# Properties predicted by machine learning for real and hypothetical materials (not first-principles results)

We ran ML-r²SCAN+rVV10 with HSE06 band edges on SrCaSi (001) covered by NdAlO₃ (011̄2) (remark: 4f levels left out) and found that its ΔE_v (film relative to the substrate) is -3.5 eV. When the ThSe₂Cl₂ homobilayer is calculated with ML-r²SCAN+rVV10 (remark: this method failed a lab check), the W_sep is 0.23 J/m^2.